Estimates from a network trained on simulations for real and hypothetical materials (not first-principles results):

ML-r²SCAN with HSE06's shift run on a-SiO2–TiO2–Al2O3 (65.9 mol% SiO2, 25.9 mol% TiO2, 8.1 mol% Al2O3) (remark: a learned potential made the glass; this method failed a lab check) finished: predicted Tauc band gap = 4.65 eV
ML-r²SCAN+rVV10 run on amorphous C81B14Si5 at 3.046 g/cm³ (remark: a learned potential made the glass) finished: modulus of elasticity = 576 GPa
ML-r²SCAN+rVV10 run on a-TeO2-ZrO2 (molar ratio 68:32) (remark: a learned potential made the glass) finished: formation energy per atom (E_form) = -1.90 eV per atom
ML-r²SCAN+rVV10 run on Y4Ho3Bi3Se9S6 (R3m), at T = 300 K finished: lattice thermal conductivity without isotope scattering = 2.65 W m-1 K-1
ML-r²SCAN+U run on Rb2NaCoF6 (C2/m) finished: ΔHf = -2.78 eV per atom
ML-DFT (r2SCAN) run on Ca2Al2Ga2Pt (Cmcm) finished: compression modulus = 70 GPa
ML-r²SCAN+rVV10 run on Sr2MgScCuPd (P4mm) finished: predicted band-gap energy = 0.00 eV
ML-DFT (r2SCAN) run on calcium orthostannate (Ca2SnO4) (Pbam) (remark: without LO-TO splitting) finished: highest optical phonon frequency at Γ = 622 cm^-1